At the ML-r2SCAN+D3 level, a-Se$_{0.36}$S$_{0.27}$As$_{0.24}$Ga$_{0.07}$Te$_{0.06}$ (remark: a learned potential made the glass) shows an estimated gap without tail states of 1.5 eV. At the ML-r2SCAN+D3 level, amorphous Si9Ge5Se86 (remark: a learned potential made the glass) shows an estimated gap without tail states of 1.8 eV.